| formula | space group | system | method | remark | result |
|---|---|---|---|---|---|
| Mn$_{2}$RhZn | F-43m | (110)-oriented surface | ML-r2SCAN | - | work function 4.51 eV |
| β-CaB$_{4}$O$_{7}$ | - | (110)-oriented surface, from the bulk band edges | ML-r2SCAN | - | ionization potential 7.12 eV |
| (Pr,Gd)O$_{x}$-inserted amorphous SiO$_{2}$/HfO$_{2}$ (inserted cations: 75% Pr, 25% Gd) | - | - | ML-r2SCAN | a learned potential made the glass; this method failed a lab check; the HfO2 is largely crystalline | threshold shift -0.584 V |
| crystalline Ti$_{3}$YC$_{4}$/a-HfSiO$_{4}$ interface, with 7 interfacial O atoms per nm² | - | - | ML-r2SCAN | a learned potential made the glass | unrelaxed work of separation 1.97 J/m² |
| Ti2C | Pbcn | (111) surface | ML-r2SCAN | - | work function 3.31 eV |
| Zr$_{2}$NiPtC | P4/mmm | Ni_Pt + Pt_Ni antisite pair, charge: 0 | ML-r2SCAN | - | energy to exchange two nearby atoms 1.18 eV |
| BaCaAl2O5 | P4/mmm | - | ML-HSE06 | - | estimated band gap 4.36 eV |
| orthorhombic KO(110) deposited on anti-Ruddlesden-Popper Ca$_{4}$P$_{2}$O(110) | - | - | ML-r2SCAN+rVV10 | this method failed a lab check | work of separation 0.93 J/m² |